{"formula": "HfV2O7", "sg": "Pa-3, #205", "case": "point defect Cu_Hf", "xc": "ML-r²SCAN with HSE06 band edges", "remark": "further charges may be stable", "transition level ε(0/-1) measured from the VBM [eV]": 1.52}
{"formula": "SiNi6Ge2Rh3", "sg": "Cc, #9", "xc": "ML-r2SCAN meta-GGA", "unscreened plasma frequency [eV]": 2.58}
{"formula": "amorphous As20Se56Te24", "xc": "ML-r²SCAN with HSE06's shift", "remark": "a learned potential made the glass; this method failed a lab check", "predicted band gap energy by the Tauc method [eV]": 1.05}
{"formula": "In3Ru on amorphous Al2O3", "xc": "ML-r2SCAN meta-GGA", "remark": "a learned potential made the glass; this method failed a lab check", "effective work function of the metal on the dielectric [eV]": 3.95}
{"formula": "bilayer Ta2NiS6", "xc": "ML-r²SCAN+rVV10", "remark": "this method failed a lab check", "reversible work of separation per unit interface area [J/m²]": 0.328}
{"formula": "KRb2La6Ta3O18", "sg": "C2/m", "case": "at 300 K", "xc": "ML-r2SCAN meta-GGA", "lattice thermal conductivity without isotope scattering [W/m·K]": 3.16}
{"formula": "NiWO4", "sg": "C2/c", "case": "(010) surface, from the bulk band edges", "xc": "ML-HSE06 hybrid DFT", "ionisation energy [eV]": 7.93}
{"formula": "a-Se0.67Sb0.2S0.13", "xc": "ML-r²SCAN+rVV10", "remark": "a learned potential made the glass", "mass density [g/cm³]": 4.51}
{"formula": "AlxGa1−xN (x = 0.5625)/In0.3125Al0.4375Ga0.25N interface on a (0001) AlN substrate", "xc": "ML-HSE06 + spin-orbit coupling", "remark": "this method failed a lab check", "conduction band step from Al0.5625Ga0.4375N to In0.3125Al0.4375Ga0.25N [eV]": -1.19}
{"formula": "GaV2O5", "sg": "C2/c, #15", "xc": "ML-r²SCAN+U", "E_form [eV atom⁻¹]": -2.34}
{"formula": "a-ZnInGaOx (Zn:In:Ga = 39:36:25)", "xc": "ML-r2SCAN meta-GGA", "remark": "a learned potential made the glass", "low-frequency dielectric constant": 13.9}
{"formula": "CdTi6N4(112) surface", "sg": "Cmcm, #63", "xc": "ML-r2SCAN meta-GGA", "WF [eV]": 3.48}
{"formula": "ThZnPN(10-17) surface", "sg": "R-3m, #166", "xc": "ML-r2SCAN meta-GGA", "ionisation energy [eV]": 4.08}
{"formula": "ordered Cs0.25K0.75ScZnS3", "sg": "P-1, #2", "case": "K/Sc site exchange, charge: 0", "xc": "ML-r²SCAN+rVV10", "energy required to interchange two atoms on nearby lattice sites [eV]": 2.12}
{"formula": "Cr9Cd3S17", "sg": "Cmc2_1, #36", "xc": "ML-r²SCANh", "electronic contribution to the dielectric constant": 8.7}
{"formula": "BiPSe3(001) surface", "sg": "P-1, #2", "case": "from the bulk band edges", "xc": "ML-HSE06 hybrid DFT", "ionisation energy [eV]": 5.93}